A fitted model's guesses for real and hypothetical materials.

[ML-r2SCAN] MgTa9MoGa [P3c1]: reflectance (dip in reflectance) = 50 %
[ML-r2SCAN] hexagonal Lu3Hf2GaAg3 intermetallic [#194]: reflectance (dip in reflectance) = 45 %